Approximate values from a learned model.

Calculations on a-Ta-K-O (cation ratio Ta:K = 81:19) with ML-r2SCAN (remark: a learned potential made the glass) yield a dielectric constant κ (static) of 17.
With ML-r2SCAN, we obtain for silicon aluminum yttrium oxynitride glass (Al/(Si+Al+Y) = 0.29, Y/(Si+Al+Y) = 0.13, N/(N+O) = 0.26) (remark: a learned potential made the glass) a dielectric constant κ (static) of 8.
Calculations on amorphous Zn55Lu21Sb14Ga10 oxide with ML-r2SCAN (remark: a learned potential made the glass) yield a dielectric constant κ (static) of 14.
With ML-r2SCAN, we obtain for amorphous As35Ge27Se38 (remark: a learned potential made the glass) a dielectric constant κ (static) of 13.
Calculations on amorphous Al72Y28 oxide with ML-r2SCAN (remark: a learned potential made the glass) yield a dielectric constant κ (static) of 11.
Calculations on amorphous zirconium niobium bismuth oxide (Zr₀.₆₁Nb₀.₂₅Bi₀.₁₄O₂.₀₅₅) with ML-r2SCAN (remark: a learned potential made the glass) yield a dielectric constant κ (static) of 25.
Calculations on amorphous La92Si5Hf3 oxide with ML-r2SCAN (remark: a learned potential made the glass) yield a dielectric constant κ (static) of 26.
With ML-r2SCAN, we obtain for amorphous Bi58Ti26Hf16 oxide (remark: a learned potential made the glass) a dielectric constant κ (static) of 27.
Calculations on a-LuTe₃ with ML-r2SCAN (remark: a learned potential made the glass) yield a dielectric constant κ (static) of 24.
Calculations on amorphous Hf69Si31 oxynitride with 15% N with ML-r2SCAN (remark: a learned potential made the glass) yield a dielectric constant κ (static) of 15.
With ML-r2SCAN, we obtain for a-ITZO (In:Sn:Zn = 91:5:4) (remark: a learned potential made the glass) a dielectric constant κ (static) of 16.
Calculations on amorphous In54Hf38Si8 oxide with ML-r2SCAN (remark: a learned potential made the glass) yield a dielectric constant κ (static) of 16.
Calculations on amorphous Nb38As11Te51 with ML-r2SCAN (remark: a learned potential made the glass) yield a dielectric constant κ (static) of 20.
Calculations on a-B₄₈.₃O₁₀.₃N₄₁.₄ with ML-r2SCAN (remark: a learned potential made the glass) yield a dielectric constant κ (static) of 5.6.
Calculations on a-Si₀.₃₁₅C₀.₆₈₅:H (11 at.% H, ρ = 2.109 g/cm³) with ML-r2SCAN (remark: a learned potential made the glass) yield a dielectric constant κ (static) of 11.
Calculations on amorphous silicon aluminum phosphorus oxide (Si₀.₄₉Al₀.₃₉P₀.₁₂O₁.₈₆₅) with ML-r2SCAN (remark: a learned potential made the glass) yield a dielectric constant κ (static) of 4.8.
Calculations on amorphous Al42N33P25 oxynitride with 50% N with ML-r2SCAN (remark: a learned potential made the glass) yield a dielectric constant κ (static) of 10.
With ML-r2SCAN, we obtain for amorphous gallium aluminum germanium indium oxide (Ga₀.₄₃Al₀.₄Ge₀.₁In₀.₀₇O₁.₅₅) (remark: a learned potential made the glass) a dielectric constant κ (static) of 10.
With ML-r2SCAN, we obtain for amorphous Ta58Nb32Bi10 oxide (remark: a learned potential made the glass) a dielectric constant κ (static) of 21.
With ML-r2SCAN, we obtain for a-Se-Ga-Ge (32 at.% Ga and 19 at.% Ge, balance Se) (remark: a learned potential made the glass) a dielectric constant κ (static) of 15.
With ML-r2SCAN, we obtain for amorphous Zn60N40 oxide (remark: a learned potential made the glass) a dielectric constant κ (static) of 11.
Calculations on amorphous niobium tin indium oxide (Nb₀.₄₄Sn₀.₄In₀.₁₆O₂.₁₄) with ML-r2SCAN (remark: a learned potential made the glass) yield a dielectric constant κ (static) of 18.
Calculations on amorphous lanthanum hafnium boron oxide (La₀.₆₄Hf₀.₂₂B₀.₁₄O₁.₆₁) with ML-r2SCAN (remark: a learned potential made the glass) yield a dielectric constant κ (static) of 22.
Calculations on a-Ge-B-O (cation ratio Ge:B = 81:19) with ML-r2SCAN (remark: a learned potential made the glass) yield a dielectric constant κ (static) of 5.2.
Calculations on amorphous Au56La21Al15Si8 oxynitride with 42% N with ML-r2SCAN (remark: a learned potential made the glass) yield a dielectric constant κ (static) of 18.
With ML-r2SCAN, we obtain for amorphous silicon aluminum germanium calcium oxide (Si₀.₆Al₀.₁₇Ge₀.₁₄Ca₀.₀₉O₁.₈₂₅) (remark: a learned potential made the glass) a dielectric constant κ (static) of 5.4.
Calculations on amorphous hafnium lanthanum tantalum oxide (Hf₀.₆₃La₀.₂₈Ta₀.₀₉O₁.₉₀₅) with ML-r2SCAN (remark: a learned potential made the glass) yield a dielectric constant κ (static) of 21.
Calculations on a-W₁₆.₇Si₉.₉Y₅.₅O₄₇.₅N₂₀.₄ with ML-r2SCAN (remark: a learned potential made the glass) yield a dielectric constant κ (static) of 12.
With ML-r2SCAN, we obtain for a-Si₃₉.₅Ba₂.₁O₁₃.₄N₄₅ (remark: a learned potential made the glass) a dielectric constant κ (static) of 8.
With ML-r2SCAN, we obtain for amorphous indium gallium lanthanum silicon oxide (In₀.₅₅Ga₀.₂₁La₀.₁₆Si₀.₀₈O₁.₅₄) (remark: a learned potential made the glass) a dielectric constant κ (static) of 16.
Calculations on amorphous Hf42In37Ge21 oxide with ML-r2SCAN (remark: a learned potential made the glass) yield a dielectric constant κ (static) of 16.
With ML-r2SCAN, we obtain for amorphous zirconium titanium lanthanum oxide (Zr₀.₄₆Ti₀.₂₉La₀.₂₅O₁.₈₇₅) (remark: a learned potential made the glass) a dielectric constant κ (static) of 25.